Properties predicted by machine learning (not calculations).

Crystal; Symmetry; System; Functional; Remark; Result
Pd(001) on MgTiO3(0001) (ilmenite structure); -; -; ML-r2SCAN+rVV10 with HSE06 band edges; -; electron injection barrier 2.52 eV
Hf3MgZr3Pd8Pt; I4/mmm; -; ML-r²SCAN; -; bulk modulus B 160 GPa
Ba₆TiNi₂O₁₀; No. 1; -; ML-r2SCANh; -; ion-clamped dielectric constant 4.08
a-Si₀.₅₄Al₀.₂₈Y₀.₁₈O₁.₇₇; -; -; ML-r²SCAN; a learned potential made the glass; estimated bandgap with tail states 4.65 eV
Pnma CaTiO3(001) on Pnma MoO3(100); -; -; ML-r2SCAN+rVV10 with HSE06 band edges; -; valence band offset E_v(CaTiO₃) − E_v(MoO₃) 1.93 eV
SrHf(PO₄)₂; No. 12; -; ML-r²SCAN; -; effective hole mass 3.6 m₀
a-Pb₀.₇₇Ti₀.₁₉Ta₀.₀₄O₁.₂₅; -; -; ML-r2SCAN with HSE06's shift; "a learned potential made the glass; this method failed a lab check"; estimated Tauc gap 2.98 eV
W4MnSi2; Ima2; -; ML-PBEsol with spin–orbit coupling; -; ρ(300 K) 108 μΩ-cm
Sr₂Bi₂S₅; No. 14; -; ML-r²SCAN; -; static relative permittivity 30.5
(100)-oriented KNbO₂(FO₄)·H₂O surface; No. 14; -; ML-r²SCAN; -; VBM depth below vacuum 6.34 eV
CaRh₂Al; No. 123; -; ML-r²SCAN; -; modulus of elasticity in shear 58 GPa
a-Ge₀.₀₈Sb₀.₁₆Se₀.₆₅S₀.₁₁; -; -; ML-r2SCAN+D3; a learned potential made the glass; estimated bandgap energy with band tails omitted 1.39 eV
SrLaCoTaO6; Pc; -; ML-HSE06; -; estimated E_g 4.21 eV
P63mc AlN(11-20) on P-43m Cu3TaS4(100); -; -; ML-r2SCAN+rVV10; this method failed a lab check; ideal work of separation (W_sep) 1.00 J m-2
CuC4ONH7Cl; C2/m; -; ML-r2SCAN+rVV10; -; E_f -0.29 eV/atom
junction between β-Al₁.₅In₀.₂₅Ga₀.₂₅O₃ and β-Al₀.₂₅In₀.₅Ga₁.₂₅O₃, coherently strained to (010)-oriented β-Al₀.₂₅In₀.₂₅Ga₁.₅O₃; -; -; an ML model of a dielectric-dependent hybrid with spin–orbit coupling; this method failed a lab check; valence band offset E_v(β-Al₁.₅In₀.₂₅Ga₀.₂₅O₃) − E_v(β-Al₀.₂₅In₀.₅Ga₁.₂₅O₃) -0.31 eV
SnGe3O8; Immm; Al on Sn's site; ML-DD-RSH-CAM; further charges may be stable; (+1/0) thermodynamic transition level above the valence band edge 0.95 eV
Ca(001) on a RhSi(110) substrate; -; -; ML-r2SCAN+rVV10; this method failed a lab check; separation work 2.33 J m-2
(0001)-oriented ordered Ba₀.₂Sr₀.₈O surface; No. 164; from the bulk band edges; ML-r2SCAN+U; -; VBM depth below vacuum 2.54 eV
In0.125Ga0.875As/ZnSe0.75Te0.25 on GaAs(001); -; -; ML-HSE06 with spin–orbit coupling; this method failed a lab check; conduction band offset E_c(ZnSe₀.₇₅Te₀.₂₅) − E_c(In₀.₁₂₅Ga₀.₈₇₅As) 0.34 eV
IrSn on AlP(001); -; -; ML-r²SCAN; -; interface energy E_int 0.84 J m-2
SiB₂As₄O₁₁; No. 5; -; ML-HSE06; -; ion-clamped dielectric constant 2.80
Bi₂SnF₈; No. 12; -; ML-r²SCAN; -; average lattice thermal conductivity κ_L at 300 K without isotope scattering (Boltzmann transport equation, r2SCAN) 1.12 W m-1 K-1
FrW₂IO₈; No. 2; -; ML-HSE06; -; estimated E_g 3.15 eV